Estimates, from a fitted model

ML-estimated work function [electronvolts]:
La0.56Ca0.44B6: 2.75
MnNa6Cs6Se3Cl26: 4.87
BaHN: 2.47
DyTlGePt2S8: 5.36
NaGe2: 3.63
tetragonal copper strontium tin selenide (SrCu2SnSe4) (I-42m): 5.15
MnP2S6: 5.01
AuZr: 4.24
Pt0.9958Se0.0042: 5.80
Gd2C: 2.78
ZrS1.67Se0.33: 5.29
Tm1.75Ga0.25Te1.43Se1.57: 4.72
Mo5S4: 4.73
SnCo2VHf: 4.48
GeSb2S4: 5.36
Ca0.92Sr0.08: 2.73